| formula | space group | functional | result |
|---|---|---|---|
| Hf₂Sc₂O₇ | Amm2, orthorhombic | ML-DFT (r2SCAN) | r2SCAN high-frequency relative permittivity 4.41 |
| Hf8Th7TiC8N32 | C2/c | ML-DFT (r2SCAN) | r2SCAN high-frequency relative permittivity 6.72 |
| Ca2CoSi2O7 | P-421m | ML-HSE06, on the structure from r2SCAN+U | electronic part of the relative permittivity (εel) 2.82 |
| BiAg₂GeO₅ | Pbca, orthorhombic | ML-hybrid DFT (HSE06) | electronic part of the relative permittivity (εel) 5.63 |
| NbBiSrBaO₆ | R3, rhombohedral | ML-DFT (r2SCAN) | electronic part of the relative permittivity (εel) 5.14 |
| ordered BeZr₀.₇₅Ti₀.₂₅N₂ | P3m1, trigonal | ML-DFT (r2SCAN) | r2SCAN high-frequency relative permittivity 7.92 |
| CuS2O5 | C2/c | ML-r2SCAN and r2SCAN+rVV10 | electronic part of the relative permittivity (εel) 3.57 |
| In₂TeSe₄ | I4/m, tetragonal | ML-DFT (r2SCAN) | r2SCAN high-frequency relative permittivity 9.0 |